AgBi$_2$SeO$_8$ in C2/m, monoclinic by ML-r²SCAN => plasma frequency 1.68 eV
LaTiPd6 in P-31m by ML-r²SCAN => plasma frequency 3.32 eV
CuRh$_{14}$Bi intermetallic in P4/mmm, tetragonal by ML-r²SCAN => plasma frequency 4.37 eV
MgCa3P in P-6 by ML-r²SCAN => plasma frequency 1.96 eV
Hf$_3$Fe$_8$Pt intermetallic in R$\bar{3}$, rhombohedral by ML-r²SCAN => plasma frequency 2.80 eV
hafnium molybdenum silicide Hf$_5$MoSi$_4$ in P4/m, tetragonal by ML-r²SCAN => plasma frequency 2.96 eV
CaRu$_4$Ga$_3$ intermetallic in Pmmm, orthorhombic by ML-r²SCAN => plasma frequency 4.69 eV
thallium neodymium telluride TlNd$_3$Te$_2$ in C2/m, monoclinic by ML-r²SCAN => plasma frequency 2.17 eV
Zr4Nb2Ga9Ni9 in P4/mmm by ML-r²SCAN => plasma frequency 2.84 eV
Ba$_4$Ca$_3$MgZn$_4$Ag$_4$ in Imm2, orthorhombic by ML-r²SCAN => plasma frequency 2.82 eV
barium gold vanadium silicide Ba$_2$Au$_2$VSi in P4mm, tetragonal by ML-r²SCAN => plasma frequency 2.05 eV
Pa$_3$Ru$_2$CoSn$_3$ intermetallic in P$\bar{6}$2m, hexagonal by ML-r²SCAN, from the Fermi surface => average plasma frequency 1.97 eV
CoAl$_3$ intermetallic in Pnma, orthorhombic by ML-r²SCAN => plasma frequency 3.23 eV
Ba$_2$Rh$_3$C$_2$B$_4$ in Fmmm, orthorhombic by ML-r²SCAN => plasma frequency 3.05 eV
FeBe$_3$Pt$_4$ intermetallic in Pmma, orthorhombic by ML-r²SCAN => plasma frequency 4.73 eV
LiDy$_2$Co$_6$Ni$_4$ intermetallic in Pm, monoclinic by ML-r²SCAN => plasma frequency 3.08 eV